## Hf$_4$IrGa$_3$ (111) in I$\bar{4}$3m, #217
ML-r2SCAN+rVV10 results
specific surface energy: 2.08 J/m²

## Al8Si15As9 in P-4m2
ML-r2SCAN, quasi-harmonic to first order results
r²SCAN orientation-averaged coefficient of linear thermal expansion at 300 K: 3.9 ×10⁻⁶ K⁻¹

## FeTi2O5 in Cmcm
ML-PBEsol+U results
electronic part of the relative permittivity (ε$_{el}$): 6.22

## PbAu$_2$S$_2$ in I4$_1$/amd, #141
ML-HSE06 results
estimated band gap E$_g$: 1.45 eV

## LuAgP$_2$S$_6$ (10$\bar{1}$1) in P$\bar{3}$1c, #163, from the bulk band edges
ML-r2SCAN+rVV10 results
IP: 6.13 eV

## Ag$_2$PtGeS$_4$ in I$\bar{4}$, #82
ML-r²SCAN results
m$_e$*: 0.56 m₀

## Bi in R-3m, dilute Mo solute
ML-r2SCAN+rVV10 results
enthalpy of solution from the pure element: 3.15 eV

## Sm$_2$O$_2$S(01$\bar{1}$1) on top of GeSe(100)
ML-r2SCAN+rVV10 results
remark: this method failed a lab check
ideal work of separation: 0.55 J/m²

## MgBe$_3$S$_4$ in Pmn2$_1$, #31
ML-DD-RSH-CAM with spin-orbit coupling results
estimated band gap E$_g$: 5.41 eV

## lanthanum oxynitride glass (N/(N+O) = 0.15)
ML-r²SCAN results
remark: a learned potential made the glass
static dielectric constant: 27.2

## Ta2C on BeTe(110)
ML-r²SCAN results
interface energy: 1.60 J/m²

## NaFeS$_2$ in C2/c, #15
ML-HSE06 results
electronic part of the relative permittivity (ε$_{el}$): 5.22

## amorphous Zn19Ag9Se53Te19
ML-r2SCAN+rVV10 results
remark: a learned potential made the glass
density: 5.42 g/cm³

## C3H5ClN4O4 in P21/c
ML-r²SCAN results
static dielectric constant ε$_0$: 4.58

## In$_{0.5625}$Ga$_{0.4375}$As$_{0.3125}$Sb$_{0.6875}$/In$_{0.125}$Al$_{0.875}$As$_{0.25}$Sb$_{0.75}$ heterojunction grown on InAs(001)
ML-HSE06 + spin-orbit coupling results
remark: this method failed a lab check
ΔE$_c$ (second layer relative to the first layer): 0.82 eV

## β-Sc$_{1.5}$Al$_{0.5}$O$_3$/β-Ga$_{1.75}$Al$_{0.25}$O$_3$ heterojunction grown on β-Al$_{1.25}$Ga$_{0.75}$O$_3$(010)
an ML model of a dielectric-dependent hybrid + spin-orbit coupling results
remark: this method failed a lab check
ΔE$_v$ (first layer relative to the second layer): 0.11 eV

## silicon tantalum yttrium oxynitride glass (Ta/(Si+Ta+Y) = 0.22, Y/(Si+Ta+Y) = 0.07, N/(N+O) = 0.06)
an ML model of a learned potential results
density: 3.56 g/cm³

## MgLaCuTe$_2$S in Cmcm, #63, Cu interstitial migration, ion charge: 1, path: the easiest
ML-HSE06 on a learned potential's paths results
migration energy ΔE$_m$: 0.27 eV

## W$_3$CSe$_2$ (01$\bar{1}$2) in P$\bar{3}$m1, #164
ML-RPBE results
RPBE ΔE$_{ads}$(*N): 0.31 eV

## In(101) on B-ended VB2(0001) (aluminium diboride structure)
ML-r2SCAN+rVV10 results
remark: this method failed a lab check
ideal work of separation: 1.88 J/m²

## Mo$_3$FeNi$_2$N in Fd$\bar{3}$m, #227
ML-r²SCAN results
bulk modulus B: 264 GPa

## Si$_{0.52}$Ti$_{0.39}$Al$_{0.09}$O$_{1.955}$ glass
ML-r²SCAN results
remark: a learned potential made the glass
static dielectric constant: 8.1

## Zr$_6$NbAu$_5$ in Cmmm, #65
ML-r²SCAN results
bulk modulus B: 140 GPa

## GeCl$_2$F$_{10}$ in P2$_1$/c, #14
ML-r2SCAN+rVV10 results
remark: without LO-TO splitting
highest phonon wavenumber at q = 0 (without LO–TO splitting): 790 cm^-1

## AlIn3Se2S2 in P4/m
ML-r²SCAN results
electronic contribution to the dielectric constant from r2SCAN: 6.98

## BaAu3Zn2 in Cmcm, (130) surface
ML-r²SCAN results
workfunction: 3.38 eV

## amorphous SiO2/HfO2 with an oxide layer of 50% Gd and 50% W
ML-r²SCAN results
remark: a learned potential made the glass; this method failed a lab check; the HfO2 is largely crystalline
ΔV$_T$: -0.251 V

## amorphous SiLaOx (Si:La = 96:4)
ML-r²SCAN results
remark: a learned potential made the glass
per-atom formation energy: -2.95 eV/atom

## MgW$_6$O$_{12}$ in R3, #146, N at the O position, optimal growth conditions for forming the defect
ML-r2SCAN with HSE06 band edges results
remark: further charges may be stable
ΔH$_f$ (E$_F$ = E$_{VBM}$ + E$_g$/2): 0.99 eV

## Fe$_3$Si(110) on top of Si(110), lattice match 2
ML-r2SCAN+rVV10 results
remark: this method failed a lab check
ideal work of separation: 3.47 J/m²

## Fm-3m Au(100) on F-43m BAs(110), fit 3
ML-r2SCAN+rVV10 results
remark: this method failed a lab check
ideal work of separation: 1.63 J/m²

## HfRu on CdSe(0001)
ML-r²SCAN results
interface energy: 0.54 J/m²